Values estimated by a neural network for materials that may not exist (not first-principles results):

With ML-DFT-r2SCAN, we obtain for a film of crystalline ZrTiC2 on a-HfO2, interfacial oxygen 4.5 nm⁻² (remark: a learned potential made the glass) an unrelaxed work of separation of 3.66 J/m2.
Calculations on a film of IrV on a-HfO2, interfacial oxygen 4.5 nm⁻² with ML-DFT-r2SCAN (remark: a learned potential made the glass) yield an unrelaxed work of separation of 3.48 J/m2.
Calculations on a film of W3Nb on a-HfSiO4 with ML-DFT-r2SCAN (remark: a learned potential made the glass) yield an unrelaxed work of separation of 1.97 J/m2.
Calculations on a film of TaCd on a-ZrO2 with ML-DFT-r2SCAN (remark: a learned potential made the glass) yield an unrelaxed work of separation of 0.98 J/m2.
Calculations on a film of crystalline HfAlC2 on a-Al2O3 with ML-DFT-r2SCAN (remark: a learned potential made the glass) yield an unrelaxed work of separation of 2.94 J/m2.
With ML-DFT-r2SCAN, we obtain for crystalline Ti3HfN4 on amorphous SiO2 (remark: a learned potential made the glass) an unrelaxed work of separation of 0.95 J/m2.
With ML-DFT-r2SCAN, we obtain for Ag3Tl on amorphous Al2O3 with 2 O/nm² between them (remark: a learned potential made the glass) an unrelaxed work of separation of 1.57 J/m2.
Calculations on a film of Co3Pb on a-SiO2 with ML-DFT-r2SCAN (remark: a learned potential made the glass) yield an unrelaxed work of separation of 0.04 J/m2.
With ML-DFT-r2SCAN, we obtain for a film of AuCa on a-HfO2, interfacial oxygen 2 nm⁻² (remark: a learned potential made the glass) an unrelaxed work of separation of 2.75 J/m2.
Calculations on a film of IrSn on a-ZrO2 with ML-DFT-r2SCAN (remark: a learned potential made the glass) yield an unrelaxed work of separation of 0.60 J/m2.
With ML-DFT-r2SCAN, we obtain for Ti3Al on amorphous HfO2 with 4.5 O/nm² between them (remark: a learned potential made the glass) an unrelaxed work of separation of 3.67 J/m2.
With ML-DFT-r2SCAN, we obtain for crystalline ReZr on amorphous ZrO2 (remark: a learned potential made the glass) an unrelaxed work of separation of 4.46 J/m2.
Calculations on Bi3Si on amorphous ZrO2 with ML-DFT-r2SCAN (remark: a learned potential made the glass) yield an unrelaxed work of separation of 0.38 J/m2.
Calculations on a film of Hf3Mn on a-HfSiO4 with ML-DFT-r2SCAN (remark: a learned potential made the glass) yield an unrelaxed work of separation of 2.88 J/m2.
Calculations on a film of crystalline Mo3VC4 on a-HfO2, interfacial oxygen 2 nm⁻² with ML-DFT-r2SCAN (remark: a learned potential made the glass) yield an unrelaxed work of separation of 2.78 J/m2.
Calculations on IrBa on amorphous Al2O3 with ML-DFT-r2SCAN (remark: a learned potential made the glass) yield an unrelaxed work of separation of 1.72 J/m2.
Calculations on CoPt on amorphous ZrO2 with 2 O/nm² between them with ML-DFT-r2SCAN (remark: a learned potential made the glass) yield an unrelaxed work of separation of 2.24 J/m2.
With ML-DFT-r2SCAN, we obtain for a film of Ca3Zr on a-SiO2 (remark: a learned potential made the glass) an unrelaxed work of separation of 3.17 J/m2.
Calculations on a film of Mo3Co on a-ZrO2 with ML-DFT-r2SCAN (remark: a learned potential made the glass) yield an unrelaxed work of separation of 2.92 J/m2.
Calculations on a film of crystalline Ga3HfN4 on a-HfO2, interfacial oxygen 4.5 nm⁻² with ML-DFT-r2SCAN (remark: a learned potential made the glass) yield an unrelaxed work of separation of 4.12 J/m2.
Calculations on BaNb on amorphous HfO2 with 4.5 O/nm² between them with ML-DFT-r2SCAN (remark: a learned potential made the glass) yield an unrelaxed work of separation of 2.64 J/m2.
With ML-DFT-r2SCAN, we obtain for a film of largely disordered Hf on a-HfSiO4, interfacial oxygen 7 nm⁻² (remark: a learned potential made the glass) an unrelaxed work of separation of 2.10 J/m2.
Calculations on a film of largely disordered PbZn on a-HfO2, interfacial oxygen 2 nm⁻² with ML-DFT-r2SCAN (remark: a learned potential made the glass) yield an unrelaxed work of separation of 1.69 J/m2.
Calculations on a film of Ag3Sc on a-Al2O3, interfacial oxygen 7 nm⁻² with ML-DFT-r2SCAN (remark: a learned potential made the glass) yield an unrelaxed work of separation of 3.59 J/m2.
Calculations on a film of AuLu on a-ZrO2 with ML-DFT-r2SCAN (remark: a learned potential made the glass) yield an unrelaxed work of separation of 3.43 J/m2.
Calculations on a film of largely disordered Zr3Zn on a-HfSiO4, interfacial oxygen 7 nm⁻² with ML-DFT-r2SCAN (remark: a learned potential made the glass) yield an unrelaxed work of separation of 2.31 J/m2.
With ML-DFT-r2SCAN, we obtain for a film of Tc3Zr on a-SiO2 (remark: a learned potential made the glass) an unrelaxed work of separation of 2.07 J/m2.
Calculations on a film of MoV on a-Al2O3 with ML-DFT-r2SCAN (remark: a learned potential made the glass) yield an unrelaxed work of separation of 2.54 J/m2.
Calculations on a film of Pb3Sn on a-HfSiO4 with ML-DFT-r2SCAN (remark: a learned potential made the glass) yield an unrelaxed work of separation of 0.17 J/m2.
Calculations on a film of crystalline WAlN2 on a-HfSiO4, interfacial oxygen 2 nm⁻² with ML-DFT-r2SCAN (remark: a learned potential made the glass) yield an unrelaxed work of separation of 2.39 J/m2.
With ML-DFT-r2SCAN, we obtain for a film of AgW on a-ZrO2, interfacial oxygen 2 nm⁻² (remark: a learned potential made the glass) an unrelaxed work of separation of 1.93 J/m2.
Calculations on a film of BiW on a-SiO2 with ML-DFT-r2SCAN (remark: a learned potential made the glass) yield an unrelaxed work of separation of 0.06 J/m2.